C₂₄H₄₂Br₂As₂S₂Si₂ (space group P1̄); ML-r2SCAN+rVV10 shifted to the HSE06 gap; α at 589 nm (direct transitions only): 0.0 per μm
ZrOTe (space group P4/nmm); ML-r2SCAN+rVV10 shifted to the HSE06 gap; α at 589 nm (direct transitions only): 11.7 per μm
AuTa₂F₁₂ (space group P1̄); ML-r2SCAN+rVV10 shifted to the HSE06 gap; α at 589 nm (direct transitions only): 0.0 per μm
C₄H₁₄Br₂N₂ONb (space group C2/c); ML-r2SCAN+rVV10 shifted to the HSE06 gap; α at 589 nm (direct transitions only): 0.0 per μm
C6H15ClN4O2 (space group P1); ML-r2SCAN+rVV10 shifted to the HSE06 gap; α at 589 nm (direct transitions only): 0.0 per μm
K₁₀Se₅S₆O₉ (space group P2₁/c); ML-r2SCAN shifted to the HSE06 gap; α at 589 nm (direct transitions only): 0.0 per μm
Li₂CeSe₃ (space group C2/m); ML-r2SCAN shifted to the HSE06 gap; α at 589 nm (direct transitions only): 10.6 per μm
Sc₇Si₈BiO₂₆ (space group Imm2); ML-r2SCAN+U shifted to the HSE06 gap; α at 589 nm (direct transitions only): 0.0 per μm
Mg2(C4O4)(OH)2 (space group Pbca); ML-r2SCAN+rVV10 shifted to the HSE06 gap; α at 589 nm (direct transitions only): 0.0 per μm
Tm4Fe2TeSe7 (space group P-42m); ML-r2SCAN shifted to the HSE06 gap; α at 589 nm (direct transitions only): 2.8 per μm
C₇H₁₀O₄S₂ (space group Cc); ML-r2SCAN+rVV10 shifted to the HSE06 gap; α at 589 nm (direct transitions only): 0.0 per μm
SrGdTeAs₂Au (space group Cmcm); ML-r2SCAN+rVV10 shifted to the HSE06 gap; α at 589 nm (direct transitions only): 16.5 per μm